Surrogate-model predictions for possibly hypothetical materials (not calculations)

We ran ML-DFT-r2SCAN on AsBi2Ir6 [#107] and found that its ρ(300 K) is 52 uOhm cm.
We ran ML-r2SCAN+rVV10 with HSE06 band edges on TiN(001) in contact with baddeleyite-structured ZrO2(−111) and found that its n-type SBH is 0.95 eV.
We ran ML-r2SCAN+rVV10 with HSE06 band edges on interstitial H in MgZn3Se3S [P21212] (in the growth that favours it most) (remark: further charges may be stable) and found that its midgap formation energy is 1.96 eV.
When amorphous Ge21Te55S24 is calculated with ML-r2SCAN with HSE06's shift (remark: a learned potential made the glass; this method failed a lab check), the predicted Tauc gap is 0.77 eV.
We ran ML-DFT-r2SCAN on IrNi2Y6 [#189] and found that its G is 17.5 GPa.
We ran ML-r2SCAN+rVV10 on C11H11N3O6Mo [#9] and found that its conduction-band effective mass is 8.5 m0.
We ran ML-RPBE on a (001) slab of LaMn9Sb4 [#140] and found that its ΔE_H (RPBE) is -0.32 eV.
When the (110) surface of Sr3Au2 [P4/mbm] is calculated with ML-DFT-r2SCAN, the r²SCAN adsorption energy of O is -2.47 eV.
We ran ML-DFT-HSE06 on S vacancy in Sr2Al6Zn2FeS14 [C2/c] (remark: further charges may be stable) and found that its transition level ε(1+/0) measured from the VBM is 1.33 eV.
We ran ML-r2SCAN+rVV10 with HSE06 band edges on a film of Ag3AsS4(010) on Sr4As2O(001) and found that its valence-band offset (Ag3AsS4 minus Sr4As2O) is -0.89 eV.
We ran ML-DFT-r2SCAN on amorphous 58.7Y2O3·24.8Ta2O5·16.5ZnO (remark: a learned potential made the glass) and found that its static dielectric constant ε_0 is 19.6.
When GaHf17Mg20NS [#2] is calculated with ML-DFT-HSE06, the predicted band gap is 0.00 eV.